Neural-network predictions for real and hypothetical materials (not simulated directly):

ML-r2SCAN gives Ag1 Hf5 W4 (P4/mmm) a reflectance at 450 nm of 42 %.

ML-r2SCAN gives In4 Ti1 Zn1 (P4/mmm) a reflectance at 450 nm of 66 %.

ML-r2SCAN gives Ag2 Nb3 (P4/mbm) a reflectance at 450 nm of 56 %.

ML-r2SCAN+rVV10 predicts that Bi1 In1 Sb1 (C2) has a reflectance at 450 nm of 64 %.

ML-r2SCAN gives Al2 Au3 Ca2 (Cmcm) a reflectance at 450 nm of 50 %.

ML-r2SCAN gives Sb6 Sn1 Y1 (Immm) a reflectance at 450 nm of 71 %.

ML-r2SCAN gives N2 Pd1 Sn2 Sr1 Zr2 (C2) a reflectance at 450 nm of 47 %.

ML-r2SCAN+rVV10 predicts that Rh2 Sr2 Y1 (Cmc2₁) has a reflectance at 450 nm of 46 %.

ML-r2SCAN+rVV10 predicts that La3 Mg1 Se6 Y2 (C2/m) has a reflectance at 450 nm of 10 %.

ML-r2SCAN predicts that ZrMnAl5 (P4/mmm) has a reflectance at 450 nm of 50 %.

ML-r2SCAN gives P5 Se1 Zr6 (C2/m) a reflectance at 450 nm of 36 %.

ML-r2SCAN predicts that Ca2AuSn (Amm2) has a reflectance at 450 nm of 46 %.

ML-r2SCAN gives Bi1 La2 Pd2 (P4/mbm) a reflectance at 450 nm of 46 %.

ML-r2SCAN predicts that C1 Gd3 Sc1 Sn2 (Immm) has a reflectance at 450 nm of 43 %.

ML-r2SCAN gives Ca4InZn (P4/mmm) a reflectance at 450 nm of 46 %.

ML-r2SCAN predicts that SrPdV2Bi (Pmm2) has a reflectance at 450 nm of 46 %.

ML-r2SCAN predicts that Na2 Pb1 Tc1 (P3m1) has a reflectance at 450 nm of 48 %.

ML-r2SCAN predicts that CaLa2Pd3 (P4/mmm) has a reflectance at 450 nm of 45 %.

ML-r2SCAN gives Cu7 Hg8 Mg1 Pd14 Pt2 (Amm2) a reflectance at 450 nm of 53 %.

ML-r2SCAN predicts that Eu2 Hg1 Ni2 (Cmmm) has a reflectance at 450 nm of 52 %.

ML-r2SCAN gives TmIn2GaFeNi (P4/mmm) a reflectance at 450 nm of 51 %.

ML-r2SCAN gives Zr2Ga6Nb (P-3m1) a reflectance at 450 nm of 53 %.

ML-r2SCAN gives Sr2YPtZn6 (Fm-3m) a reflectance at 450 nm of 46 %.

ML-r2SCAN+rVV10 predicts that Y2TlSb (Cmcm) has a reflectance at 450 nm of 43 %.